Estimated by a model fitted to DFT

Formula & Symmetry & Case & Theory & Remark & Result \\
\hline
monoclinic gallia & - & (C$_{Ga}$–Be$_{Ga}$) defect complex & estimated HSE & - & pair binding energy (Be$_{Ga}$[+1] + C$_{Ga}$[+1] -> (Be$_{Ga}$-C$_{Ga}$)[+2], positive = bound) 0.69 eV \\
polar orthorhombic hafnium dioxide & Pca2$_1$ & (La$_{Hf}$–F$_{O}$) defect complex & surrogate HSE & shallow levels aren't counted & (+1/+2) thermodynamic transition level above the valence band edge 0.42 eV \\
diamond-cubic germanium & - & (O$_{Ge}$–O$_{Ge}$) defect complex & estimated HSE & - & pair binding energy (neutral pair from neutral constituents, positive = bound) 2.57 eV \\
θ-aluminium oxide & - & (Na$_{Al}$–Fe$_{Al}$) defect complex & surrogate HSE & shallow levels aren't counted & (0/+1) thermodynamic transition level above the valence band edge 0.63 eV \\
alpha-tin(II) oxide & P4/nmm & (Mn$_{i}$–Hf$_{Sn}$) defect complex & ML-HSE & - & pair binding energy (Hf$_{Sn}$[0] + Mn$_{i}$[+1] -> (Hf$_{Sn}$-Mn$_{i}$)[+1], positive = bound) 0.24 eV \\
antiferrodistortive strontium titanium oxide & - & (Mo$_{Sr}$–F$_{O}$) defect complex & surrogate HSE & - & pair binding energy (F$_{O}$[+1] + Mo$_{Sr}$[+1] -> (F$_{O}$-Mo$_{Sr}$)[+2], positive = bound) -0.02 eV \\
bixbyite indium sesquioxide & Ia$\bar{3}$ & (Ti$_{In}$–Mo$_{In}$) defect complex & ML-HSE & - & pair binding energy (Mo$_{In}$[+3] + Ti$_{In}$[+1] -> (Mo$_{In}$-Ti$_{In}$)[+4], positive = bound) -0.76 eV \\
beta-trisilicon tetranitride & - & (Sb$_{Si}$–La$_{Si}$) defect complex & ML-predicted HSE & - & pair binding energy (E$_F$ at the CBM, positive = bound) -0.87 eV \\
alpha-quartz SiO2 & P3221 & O on Si's site next to P on Si's site & ML-predicted HSE & shallow levels aren't counted & (-3/-1) thermodynamic transition level above the valence band edge 7.31 eV \\
ordered zincblende SiGe & - & S hopping between interstitial positions, q = +2 & ML-predicted HSE & - & migration barrier 1.45 eV \\
monoclinic zirconium oxide & - & (Si$_{O}$–Nb$_{Zr}$) defect complex & ML-estimated HSE & - & pair binding energy (E$_F$ at the CBM, positive = bound) 0.11 eV \\
wurtzite beryllium monoxide & - & diffusion of Be-site Ti via Be vacancies, q = 0 & ML-predicted HSE & - & migration barrier 2.39 eV \\